Rough figures, taken from calculations and perturbed at random.

Within the approximate dielectric-dependent hybrid+SOC approximation, the hole barrier from the first layer into the second for Sr0.5Ca0.5ZrO3/BaZr0.25Sn0.75O3 on BaZr0.25Sn0.75O3(001) takes the value about 0.05 eV.
What does approximate DFT-r2SCAN give for the segregation energy (from the interior of GaAs) of S in place of As or P at the interface of In0.5Ga0.5P on GaAs(001) (0.78×10¹⁴ per cm²)? -0.3 eV.
Next is the Ga<sub>2</sub>AsP(100) [zincblende (110)]/gold(I) bromide (001) heterojunction, where approximate r2SCAN+rVV10 with HSE06 band edges puts the valence offset (film less substrate) at 0.0 eV.
The predicted activation energy of diffusion for the Pt–vacancy pair moving on the Ti sublattice in Ti (titanium) (P6<sub>3</sub>/mmc, hcp), using approximate DFT-r2SCAN, is about 2.9 eV.
Modelling As for Ge in the film (site 5, with 5 Ti, 1 Ge and 1 Si as neighbours) at a contact of amorphous Ti0.33(Si,Ge)0.67 on Si0.5Ge0.5, sample 2 with approximate r2SCAN (Ansatz, on VASP's structure), one finds that the shift of the electron barrier is -0.06 eV.
